Estimated by a model fitted to DFT

| compound | method | remark | W_sep [J/m²] |
|---|---|---|---|
| cubic V3Si(100)/cubic AuZn(110) stack | surrogate r2SCAN+rVV10 | - | 3.05 |
| Pm-3m LaMg(110) on Ibam Ti6Ge5(011) | surrogate r2SCAN+rVV10 | - | 2.12 |
| tetragonal In(001)/cubic MgAg(111) stack | surrogate r2SCAN+rVV10 | - | 1.74 |
| trigonal SiTe2(0001)/tetragonal Nb5Se4(100) stack | surrogate r2SCAN+rVV10 | - | 0.37 |
| cubic Xe(100)/tetragonal ZrO2(100) stack | surrogate r2SCAN+rVV10 | - | 0.2 |
| Li(110) on ZnGa2O4(001) (spinel structure) | surrogate r2SCAN+rVV10 | this method failed a lab check: a work of adhesion's change between two substrates | 2.09 |
| Pm-3m VRh3(100) on P63/mmc Re(10-10) | surrogate r2SCAN+rVV10 | - | 5.82 |
| cubic Na(110)/rhombohedral Sb(0001) stack | surrogate r2SCAN+rVV10 | - | 0.69 |
| P-3m1 PtTe2(0001) on P-3m1 CaMg2Bi2(0001) | surrogate r2SCAN+rVV10 | this method failed a lab check: work of separation | 0.53 |
| P63/mmc Hf(10-10) on R-3 MgPdF6(01-12) | surrogate r2SCAN+rVV10 | this method failed a lab check: work of separation | 7.92 |
| tetragonal In(001)/trigonal BeF2(10-11) stack | surrogate r2SCAN+rVV10 | this method failed a lab check: work of separation | 0.43 |
| Sc(0001) on top of Ta-terminated Ta2N(10−11) | surrogate r2SCAN+rVV10 | this method has passed no lab check, and failed one on pairs that react | 3.99 |
| P63/mcm Zr5Ge3(10-10) on I4/mcm Cr5B3(101) | surrogate r2SCAN+rVV10 | - | 4.36 |
| tetragonal Nb4N5(001)/tetragonal Hf2Si(001) stack | surrogate r2SCAN+rVV10 | - | 3.85 |
| P21/c MoO2(100) on Pnma LaBO3(011) | surrogate r2SCAN+rVV10 | this method failed a lab check: work of separation | 1.33 |
| Ce(001) on top of Ni2B(112) | surrogate r2SCAN+rVV10 | this method has passed no lab check, and failed one on pairs that react | 3.91 |